# Surrogate-model predictions for known or invented materials (not first-principles results)

Ga₃Sr₅ in I4/mcm, tetragonal, (001) facet / ML-RPBE / adsorption energy of S by RPBE -2.8 eV
IrMgSn in F4̄3m, cubic, (110) facet / ML-r²SCAN / adsorption energy of S by r2SCAN -1.8 eV
PdTe₂Ti₂ in I4/mmm, tetragonal, (001) facet / ML-r²SCAN / adsorption energy of H by r2SCAN 0.4 eV
NaNb₂O₄ in P4̄m2, tetragonal, (001) facet / ML-r²SCAN / adsorption energy of H by r2SCAN 0.0 eV
N₅Sc₃Zr₂ in C2/m, monoclinic, (301̄) facet / ML-RPBE / adsorption energy of H by RPBE 0.1 eV
RhTa in C2/m, monoclinic, (111̄) facet / ML-r²SCAN / adsorption energy of OH by r2SCAN -1.8 eV
SrLaTi2O6 in Pc, (010) surface / ML-RPBE / adsorption energy of H by RPBE -0.4 eV
SrBaNb2 in Pmma, (001) surface / ML-RPBE / adsorption energy of H by RPBE -0.5 eV
zirconium monotelluride in Fmmm, orthorhombic, (113) facet / ML-r²SCAN / adsorption energy of N by r2SCAN -2.4 eV
LaMg₁₁Mn₂Rh₆ in R3m, rhombohedral, (112̄0) facet / ML-RPBE / adsorption energy of CO by RPBE -1.6 eV
TiVW in P1̄, triclinic, (101) facet / ML-r²SCAN / adsorption energy of S by r2SCAN -3.7 eV
AlIn₂Sb₃ in Pmn2₁, orthorhombic, (010) facet / ML-r²SCAN / adsorption energy of F by r2SCAN -0.4 eV
Al₂NbRh₃ in P4/mmm, tetragonal, (103) facet / an ML model of the study of adsorption in HSE06+D4 (starting from r2SCAN's structures) / adsorption energy of H by HSE06+D4 -1.2 eV
CLaMo₂Si₂Y in Cm, monoclinic, (010) facet / ML-RPBE / adsorption energy of Cl by RPBE -2.5 eV
H₃HfRu in Cmcm, orthorhombic, (021) facet / ML-RPBE / adsorption energy of CO by RPBE -1.3 eV
SnC in R-3, (10-10) surface / ML-r²SCAN / adsorption energy of H by r2SCAN -0.8 eV